These notes report only estimates from a machine-learned model of what the named methods would give, not calculations or measurements. Some random noise has been added.

When interstitial Ta at the plane of contact between Pd5B2 (relaxed from COD 1525620) and Si(001) (remark: an idealized interface) is treated with ML-r2SCAN, the bulk-to-interface segregation energy is about -2.40 eV.
[ML-HSE06] The defect-pair binding energy (all species neutral, positive for attraction) for a pair of adjacent defects in La2O3 (P-3m1) comprising a vacancy on the La sublattice and the Au-on-La substitution is -0.11 eV.
We report the ML-HSE06 interstitial-to-cluster binding energy for a vacancy with four C on neighbouring lattice sites in Ge after capturing the Mn_i defect (remark: all defects neutral) as about 3.3 eV.
Method: ML-HSE06; property: neutral-pair binding energy; structure: an extra Ag atom on the monolayer trapped at a vacant Mo site in monolayer MoS2; value: 3.08 eV.
Going by ML-HSE06, the binding energy (separated minus paired, all defects neutral) for an interstitial Cl atom next to a single Si atom replacing In in InP should be 0.6 eV.
According to ML-HSE06, the binding energy (separated minus paired, all defects neutral) for substitutional Co as a nearest neighbour of one Li atom in an interstitial position in silicon equals 1.5 eV.
Within ML-HSE06, the defect-defect binding energy for bixbyite Y2O3 with an interstitial O atom sitting right next to the Nb interstitial (remark: all defects neutral) comes to 5.5 eV.
Note that the ML-HSE06 defect-pair binding energy (all species neutral, positive for attraction) for a vacancy left by a missing Ge atom directly beside the S_Ge substitutional defect in germanium is 1.99 eV.
Here the defect-pair binding energy (all species neutral, positive for attraction) for the first-neighbour pair formed by the Re_Si substitutional defect and the Zr-on-Si substitution in SiC (P63mc) is given by ML-HSE06 as about 0.6 eV.
The entry for the Ti-on-Be substitution and Br at a site normally held by O side by side in BeO records the ML-HSE06 pairing energy (isolated neutral defects minus neutral pair, positive if bound) as -1.5 eV.
What does ML-HSE06 give for the binding energy (energy released when two neutral defects form a neutral pair) of the nearest-neighbour pair of a single Zr atom replacing B and an interstitial Ru atom in bulk hexagonal BN? 1.55 eV.
ML-r2SCAN puts the interface segregation energy (lowest-energy interface site minus semiconductor bulk site) for substitutional Bi on the Si site at the SiGe(001) face beneath a layer of amorphous Al0.6Hf0.4O1.7 (remark: an idealized interface; a learned potential made the glass) at about -0.2 eV.
What does ML-r2SCAN+rVV10 give for the film-substrate work of separation (including relaxation, with the impurity remaining on the surface where it is more stable) of an overlayer of Au(001) on rutile-type IrO2(100) with Si at 0.60 monolayer coverage at the buried interface (remark: this method has passed no lab check, and failed one on pairs that react)? 1.2 J/m2.
The ML-HSE06 functional places the pair dissociation energy (energy needed to split the neutral pair into isolated neutral defects) for the 1NN complex of an interstitial H atom with Bi at a site normally held by O in SiO2 (P3221) at about 3.0 eV.
This section concerns a vacant Ce site paired with the F-on-O substitution at nearest-neighbour distance in CeO2 (remark: all defects neutral), whose defect-pair binding energy in ML-HSE06 is 2.49 eV.
For an interface between K and SiGe(110) containing Se at a site normally held by Si (remark: an idealized interface), we find the ML-r2SCAN interfacial segregation energy (energy at the preferred interface site, taking the semiconductor interior as zero) to be about -3.26 eV.
